Estimates for ideal, clean interfaces

* R-3 NiTiO3(10-11) on Fd-3m ZnAl2S4(100): estimated r2SCAN+rVV10 work per unit area to separate the interface into two free surfaces 1.1 J m⁻²
* tetragonal Nb$_{5}$Te$_{4}$(100)/cubic Co$_{2}$MnSn(110) interface: estimated r2SCAN+rVV10 work per unit area to separate the interface into two free surfaces 1.1 J m⁻²
* tetragonal MnAl(001)/cubic Na(100) interface: estimated r2SCAN+rVV10 work per unit area to separate the interface into two free surfaces 1.2 J m⁻²
* hexagonal Nb$_{3}$S$_{4}$(10-10)/tetragonal CaO$_{2}$(001) interface: estimated r2SCAN+rVV10 (remark: this method failed a lab check: work of separation) work per unit area to separate the interface into two free surfaces 3 J m⁻²
* cubic RhSi(100)/orthorhombic PtO$_{2}$(010) interface: estimated r2SCAN+rVV10 (remark: this method failed a lab check: work of separation) work per unit area to separate the interface into two free surfaces 2.9 J m⁻²
* orthorhombic SrSn(111)/tetragonal CaWO$_{4}$(101) interface: estimated r2SCAN+rVV10 (remark: this method failed a lab check: work of separation) work per unit area to separate the interface into two free surfaces 0.6 J m⁻²
* I-42d AgGaS2(101) on Pnma Sb2S3(100): estimated r2SCAN+rVV10 work per unit area to separate the interface into two free surfaces 0.3 J m⁻²
* monoclinic HfTe$_{3}$(001)/monoclinic Li$_{3}$TaO$_{4}$(001) interface: estimated r2SCAN+rVV10 (remark: this method failed a lab check: work of separation) work per unit area to separate the interface into two free surfaces 0.4 J m⁻²
* cubic TiPtGe(110)/monoclinic Cu$_{2}$SiS$_{3}$(010) interface: estimated r2SCAN+rVV10 work per unit area to separate the interface into two free surfaces 1.7 J m⁻²
* cubic YbHg(111)/hexagonal Os(10-11) interface: estimated r2SCAN+rVV10 work per unit area to separate the interface into two free surfaces 3 J m⁻²
* Ca(001)–TaN-ended ε-TaN-structured TaN(11−21) interface: estimated r2SCAN+rVV10 (remark: this method has passed no lab check, and failed one on pairs that react) reversible work per unit area to separate the interface into two free surfaces 2 J m⁻²
* hexagonal Co(10-10)/tetragonal ZrAl$_{3}$(001) interface: estimated r2SCAN+rVV10 work per unit area to separate the interface into two free surfaces 3.7 J m⁻²